These calculated values have been blurred a little, so none is exact

{"compound": "m-HfO2", "system": "S dopant on an O site adjacent to a S dopant on an O site (SO–SO)", "method": "approximate HSE06", "remark": "the host may rearrange around S_O–S_O(+8); S_O–S_O(+8) may not be converged; S_O–S_O(+6) may not be converged; the host may rearrange around S_O–S_O(+6); a level of S_O–S_O may be missing", "transition level above valence band (+8/+6) [eV]": 1.1}
{"compound": "4H-SiC", "system": "C vacancy adjacent to a F dopant on a C site (VC–FC)", "method": "approximate HSE06", "transition level above valence band (+1/0) [eV]": 2.01}
{"compound": "alpha-Al2O3", "system": "N dopant on an O site adjacent to a Ca dopant on an Al site (NO–CaAl)", "method": "approximate HSE06", "binding energy (positive if they attract) (Ca_Al(-1) + N_O(-1) → Ca_Al–N_O(-2)) [eV]": -0.92}